Ge15TeO32 (space group C2), (001) surface plane, from the bulk band edges / ML-DFT-HSE06 / VBM depth below vacuum: 7.79 eV
Be2SnSiAs4 (space group I-4), P on Si's site / ML-DFT-HSE06 (remark: further charges may be stable) / ε(0/-) − Ev: 1.39 eV
SrCa2As2 (space group P-3m1) / ML-r2SCAN+rVV10 / bulk modulus K: 41.5 GPa
Tm2Te3 (space group R-3m), (0001) surface plane / an ML model of the study of adsorption in HSE06+D4 (starting from r2SCAN+rVV10's structures) / Cl adsorption energy (HSE06+D4): 0.91 eV
GaAsSb (Sb fraction 0.375)/In0.25Al0.75As0.75P0.25 heterostructure grown on Al0.75Ga0.25As(110) / ML-HSE06+SOC (remark: this method failed a lab check) / valence-band edge of GaAs0.625Sb0.375 above that of In0.25Al0.75As0.75P0.25: 1.01 eV
bilayer GaGeSe / ML-r2SCAN+rVV10 (remark: this method failed a lab check) / W_sep: 0.251 J m⁻²
VNi9Ga2 (space group P4/mmm), (221) surface plane / ML-DFT-r2SCAN / E_surf: 2.30 J m⁻²
Ti3Au/InAlP2(001) / ML-r2SCAN with HSE06 band edges (remark: this method failed a lab check) / n-type barrier height: 0.98 eV